Rough figures, taken from calculations and perturbed at random.

Density functional theory with approximate HSE06+SOC puts the hole barrier from the first layer into the second for the InAlP (68.75% In)/InAlP (93.75% In) heterojunction (substrate: InP(110)) at about -0.09 eV.
Entry for the silicon-hydrogen pair (Si_Hf–H_i) in monoclinic hafnium oxide (No. 14): approximate r²SCAN metastable transition level above valence band (0/-1) = about 1.32 eV.
For reference, the approximate r2SCAN+rVV10 with HSE06 band edges hole barrier from the lower sheet into the upper for a bilayer with PbI2 on top of SnS (remark: this method failed a lab check: barrier for holes) is about 1.32 eV.
In the approximate r²SCAN description of the aluminum-nitrogen pair (Al_Si–N_O) in HfSiO4 (hafnium silicate) (No. 141) (remark: the host may rearrange around Al_Si–N_O(+2)), the transition level above valence band (+2/-1) is about 1.1 eV.
For the nitrogen-zirconium pair (N_O–Zr_La) in hexagonal lanthanum oxide, the metastable transition level below conduction band (+2/+1) at the approximate HSE06 level of theory is about 3.28 eV.
At the approximate HSE06 level, the binding energy (positive if they attract) (between neutral defects) for the nitrogen-zirconium pair (N_O–Zr_In) in c-indium oxide is 1.33 eV.
Note that the approximate r²SCAN segregation energy (from the interior of GaAs) for B in place of Al or Ga at the interface of Al0.25Ga0.75As on GaAs(001) (1.56×10¹⁴ per cm²) is about 0.1 eV.
Evaluating the migration barrier (within the (-1 0 2) plane) for tin interstitial migration in HfO2 (hafnium oxide) (No. 14, monoclinic, 4+ charge state) with approximate r²SCAN gives 2.95 eV.
As for a Σ5(210) grain boundary in Cu with S in hole 3 and C for its tight atom, in a 2-fold cell, the segregation energy per defect with approximate r²SCAN comes out at about -0.6 eV.
In the approximate dielectric-dependent hybrid+SOC description of AgTaO3/Sr0.5Ca0.5Hf0.5Sn0.5O3 on AgTaO3(001), the hole barrier from the first layer into the second is 1.35 eV.
If you need the hole barrier from the lower sheet into the upper for PtS2 on HfSeS (remark: this method failed a lab check: barrier for holes), approximate r2SCAN+rVV10 with HSE06 band edges gives 0.83 eV.
For titanium interstitial migration in HfO2 (hafnium oxide) (No. 14, monoclinic, 4+ charge state), we find the approximate r²SCAN upper bound on the migration barrier (in all three dimensions) to be about 2.9 eV.
If approximate r²SCAN is used for fluorine interstitial migration in HfO2 (hafnium oxide) (No. 14, monoclinic, 1+ charge state) (remark: The r2SCAN search in 96 sites also met a path whose top is at only about 1.8 eV; At the highest saddle the closed shell isn't the lowest electronic state; If the spin changes on the way, to 2 unpaired electrons, the barrier in r2SCAN could be as low as 1.86 eV; If the spin changes on the way, to 2 unpaired electrons, the barrier in HSE06 could be as low as 2.31 eV), the resulting migration barrier (within the (1 0 0) plane) is about 2.34 eV.
Approximate r2SCAN with hybrid band edges puts the electron barrier for the ML WS2–amorphous Dy0.6Al0.4O1.5 interface (remark: a learned potential made the glass; this method failed its lab check; 4f levels left out) at about 2.92 eV.
For N replacing Ge or Si at the interface between Si0.5Ge0.5 and the Si(111) substrate (1.95 x 10^14 cm^-2) (remark: another sort of site lies lower; the alloy is an ordered stand-in), the energy relative to the main interface site (in place of Si, in the first atomic layer of Si) expected from approximate r²SCAN is about 0.15 eV.
With exchange and correlation described by approximate PBE0, the binding energy (positive if they attract) (F_O(+1) + Li_Be(0) → F_O–Li_Be(+1)) for the fluorine-lithium pair (F_O–Li_Be) in bromellite (beryllium oxide) is about 0.84 eV.
Property: binding energy (positive if they attract) (Fermi level at the valence band's top); system: the aluminum-nickel pair (Al_Si–Ni_i) in c-silicon; approximate HSE06 value: about 1.0 eV.
